Calculated results with some random noise added

At the approximate HSE06 level, an Al_Mg-Ga_Mg pair in MgO (magnesium monoxide) shows a binding energy (positive if they attract) (between neutral defects) of 1.42 eV.